# Properties predicted by machine learning for real and hypothetical materials

[ML-r2SCAN+rVV10] La(001) on Li2SiO3(100) (lithium metasilicate structure) (remark: this method failed a lab check): work of separation = 0.7 J m-2
[ML-r2SCAN+rVV10] YF3 [C2/m, No. 12]: bulk modulus K = 94 GPa
[ML-r2SCAN with hybrid band edges] a-Si0.6Ho0.4O1.8/1L molybdenum disulfide heterojunction (remark: a learned potential made the glass; this method failed a lab check; 4f levels left out): conduction band offset (insulator minus the semiconductor) = 2.9 eV
[ML-r2SCAN+rVV10 with HSE06 band edges] zinc tin arsenide (110)/MgAl2Se4 (0001) heterojunction: valence band step from the substrate to the film = 0.3 eV
[ML-HSE06] Ag2ZnSiTe4 [I-4, No. 82], P_Si (remark: further charges may be stable): (−/0) thermodynamic transition level above the valence band edge = 1.1 eV
[ML-r²SCAN] Sc4AgCd3 [P4/mmm, No. 123]: ΔHf = -0.3 eV/atom
[ML-HSE06] CsZnN2 [P4/mmm, No. 123]: predicted E_gap = 0.1 eV
[ML-r²SCAN] RbLiU2S5 [I4/mcm, No. 140], (103) slab: ionization potential = 4.4 eV
[ML-r2SCAN with HSE06 band edges] PdBi2 on 3C-SiC(110) (remark: this method failed a lab check): Schottky barrier to the conduction band = 0.7 eV
[ML-r2SCAN+rVV10] AgSb6Te10 [R-3m, No. 166]: bulk modulus K = 35 GPa
[ML-r2SCAN+rVV10 with HSE06 band edges] rutile-structured titanium dioxide (110)–zinc (0001) interface: Schottky barrier to the conduction band = 0.5 eV
[an ML model of the study of adsorption in HSE06+D4 (starting from r2SCAN+rVV10's structures)] IrIn3 [P42/mnm, No. 136], (111) slab: HSE06-D4 Ead of S = -1.2 eV